Surrogate-model predictions for real and hypothetical materials:

Task: estimate the ML-r2SCAN result for Mg3ZnH8S8O24 (P4/nmm, no. 129).
Answer: effective hole mass 10.6 m_e